Q: What does ML-r²SCAN give for melt-quenched amorphous LaSiOx (La:Si = 59:41) (remark: a learned potential made the glass)?
A: The predicted bandgap with tail states is 4.44 eV.

Q: What does ML-HSE give for melt-quenched amorphous Al-La-Sc-O-N (cation ratio Al:La:Sc = 49:47:4, N/(N+O) = 0.22) (remark: a learned potential made the glass)?
A: The predicted bandgap with tail states is 3.84 eV.

Task: estimate the ML-HSE result for melt-quenched amorphous SiMgOx (Si:Mg = 52:48) (remark: a learned potential made the glass).
Answer: predicted bandgap with tail states 5.39 eV

Q: What does ML-r²SCAN give for melt-quenched amorphous SiScTiAlOx (Si:Sc:Ti:Al = 67:13:12:8) (remark: a learned potential made the glass)?
A: The predicted bandgap with tail states is 3.41 eV.

Task: estimate the ML-HSE result for melt-quenched amorphous Ge–Si–As–S (3 at.% Ge, 28 at.% Si, 26 at.% As and 43 at.% S) (remark: a learned potential made the glass).
Answer: predicted energy gap excluding band tails 2.71 eV

Q: What does ML-HSE give for melt-quenched amorphous LaMgTaSiOx (La:Mg:Ta:Si = 46:33:11:10) (remark: a learned potential made the glass)?
A: The predicted bandgap with tail states is 5.10 eV.

Q: What does ML-HSE give for amorphous Si80Sc13Ti7 oxynitride with 6% N (remark: a learned potential made the glass)?
A: The predicted bandgap with tail states is 4.27 eV.

Task: estimate the ML-HSE result for melt-quenched amorphous Ga–As–Te–S (22 at.% Ga, 6 at.% As, 13 at.% Te and 59 at.% S) (remark: a learned potential made the glass).
Answer: predicted energy gap excluding band tails 1.87 eV